Cr6In2Ni9Te9Se in P4/mmm
functional: ML-r2SCAN
free-carrier plasma frequency: 2.17 eV

Ca2Zr in Cmce
functional: ML-r2SCAN
free-carrier plasma frequency: 2.09 eV

Cu3HfS4 in Amm2
functional: ML-r2SCAN
free-carrier plasma frequency: 2.27 eV

YHf5Rh6 in Immm
functional: ML-r2SCAN
free-carrier plasma frequency: 4.29 eV